Q: What does ML-r²SCAN give for InGaP₂ (110) covered by Ti₃Sb?
A: The interface energy is -0.5 J/m².

Q: What does ML-r²SCAN give for Si (111) covered by VCoSi, with W segregation?
A: The interface energy is 1.3 J/m².

Q: What does ML-r²SCAN give for β-Ga₂O₃ (100) covered by VSi₂?
A: The interface energy is 0.9 J/m².

Q: What does ML-r²SCAN give for Mg2Y on AlGaAs2(110)?
A: The interface energy is -1.0 J/m².

Task: estimate the ML-r²SCAN result for HfSn on SiGe(110).
Answer: interface energy 0.4 J/m²

Task: estimate the ML-r²SCAN result for 4H-SiC (0001) covered by Ru.
Answer: interface energy 1.3 J/m²

Q: What does ML-r²SCAN give for Si (111) covered by TaB, with Ba segregation?
A: The interface energy is 1.7 J/m².

Q: What does ML-r²SCAN give for c-BN (001) covered by TiS?
A: The interface energy is 3.0 J/m².

Task: estimate the ML-r²SCAN result for GaN (0001) covered by Ti₃Ga.
Answer: interface energy -1.9 J/m²

Task: estimate the ML-r²SCAN result for F-terminated diamond (111) covered by CuS.
Answer: interface energy -4.7 J/m²

Q: What does ML-r²SCAN give for Si (111) covered by TaB, with S segregation?
A: The interface energy is 1.5 J/m².

Q: What does ML-r²SCAN give for ZnO (0001) covered by Sb?
A: The interface energy is 0.9 J/m².

Task: estimate the ML-r²SCAN result for Ga₂AsSb (110) covered by PtSi.
Answer: interface energy 0.5 J/m²

Task: estimate the ML-r²SCAN result for CdTe (110) covered by PdIn.
Answer: interface energy 0.7 J/m²

Q: What does ML-r²SCAN give for Gd3Si5 on BAs(001)?
A: The interface energy is 0.1 J/m².

Q: What does ML-r²SCAN give for Si (110) covered by NiP?
A: The interface energy is 1.0 J/m².